Estimated by a model fitted to DFT

According to surrogate r2SCAN+rVV10, Pm-3m YPd3(100) on Fd-3m LuRh2(110) has an interfacial work of separation of 3.66 J/m^2.